Estimates from a network trained on simulations for materials that may not exist (not simulated directly)

Crystal, Symmetry, System, Functional, Remark, Result
orthorhombic Ca2Sn(1 0 2) slab, -, -, ML-r2SCAN, -, E_surf 0.74 J/m^2
amorphous SiO2/HfO2 with an oxide layer of 75% Na and 25% Sn, -, -, ML-r2SCAN, a learned potential made the glass; this method failed a lab check; the HfO2 is largely crystalline, threshold voltage shift -1.262 V
Fe5Ga2Si, C2/m, -, ML-r2SCAN, -, resistivity ρ at 300 K 31.9 μΩ-cm
Ca6CuZn(0 0 1) slab, "I4/mmm, No. 139", -, ML-RPBE, -, RPBE-calculated nitrogen adsorption energy ΔE_N* -1.45 eV
VAs2O7, "Fdd2, No. 43", at 300 K, ML-r2SCAN+U, -, isotope-pure lattice thermal conductivity (LTC) 1.84 W/mK
junction between In0.6875Al0.3125As0.8125P0.1875 and Al0.5Ga0.5As0.8125P0.1875 (substrate: Zn0.03Cd0.97S(110)), -, -, ML-HSE06 + SOC, this method failed a lab check, conduction band offset ΔE_c (positive if lower in the first layer) 0.27 eV
a-Al22.2B22.2O34N21.7, -, -, ML-r2SCAN+rVV10, a learned potential made the glass, mass per unit volume 2.63 g/cc
monoclinic AsS2(100) on top of C-type Dy2O3(110), -, -, ML-r2SCAN+rVV10, this method failed a lab check, ideal work of separation 0.77 J/m^2
Ca3Y2Sb4, "P2_1/c, No. 14", "calcium hopping between interstitial positions, ion charge: 1, path: the easiest", ML-HSE06 on a learned potential's paths, -, activation energy for migration 0.65 eV
Fr2ScCo2AgHg2Se8(0 0 1) slab, "Cm, No. 8", -, ML-r2SCAN+rVV10, -, E_surf 0.32 J/m^2
diamond(111)–LaB6 interface, -, -, ML-r2SCAN with HSE06 band edges, this method failed a lab check, barrier height Φ_Bn 4.36 eV
VPt on Si(001), -, -, ML-r2SCAN, -, γ_int 0.26 J/m^2